Surrogate-model predictions

| compound | symmetry | system | functional | remark | result |
|---|---|---|---|---|---|
| monoclinic HfO2 | P21/c | Na_Hf-Na_i complex | estimated HSE06 | shallow levels aren't counted | thermodynamic +1/0 level above the valence band 0.58 eV |
| w-AlN | - | antimony in place of one aluminum atom paired with yttrium replacing an aluminum atom | estimated HSE06 | shallow levels aren't counted | distance of the -1/-2 level below the conduction band 0.31 eV |
| 4H-SiC | - | nearest-neighbour pair of one Bi atom in place of a host Si atom and Ga substituting for Si | ML-HSE06 | - | complex binding energy, Bi_Si(+1) + Ga_Si(-1) → Bi_Si–Ga_Si(0) 0.47 eV |
| diamond cubic Si | Fd-3m | complex of In substituting for Si and a N atom at an interstitial site | surrogate HSE06 | - | binding energy in the neutral charge state 1.45 eV |
| baddeleyite (ZrO2) | - | B_Zr-Mg_Zr complex | ML-HSE06 | - | fixed-charge binding energy (q = -3) 0.05 eV |
| tetragonal SrTiO3 | - | Sc on Ti's site next to interstitial Ni | surrogate HSE06 | - | binding energy (positive if they attract) (Sc_Ti(-1) + Ni_i(+1) → Sc_Ti–Ni_i(0)) 0.05 eV |
| bulk 2H-WSe2 | - | Mo substituting for W directly beside one Fe atom in an interstitial position | estimated HSE06 | shallow levels aren't counted | energy of the +1/0 transition below the conduction band bottom 0.13 eV |
| orthorhombic Si2N2O | - | extra, interstitial Ni atom beside P at a Si site | ML-HSE06 | shallow levels aren't counted | thermodynamic +2/+1 level above the valence band 1.2 eV |
| zinc-blende InP | F-43m | interstitial Na adjacent to the Al-on-In substitution | ML-predicted HSE06 | - | reaction energy gain for Al_In(0) + Na_i(+1) → Al_In–Na_i(+1) -0.03 eV |
| rhombohedral LaAlO3 | R-3c | vacancy on the La site beside substitutional Fe on the Al sublattice | ML-predicted HSE06 | shallow levels aren't counted | transition level below conduction band (-2/-3) 3.87 eV |
| ZnTe | - | S interstitial with charge 0, zinc-blende | ML-predicted r2SCAN | - | migration barrier 0.56 eV |
| Ge | Fd-3m | vacancy-mediated Sn_Ge (V_Ge partner) [0], diamond-cubic | ML-estimated r2SCAN | - | activation energy for migration 1.08 eV |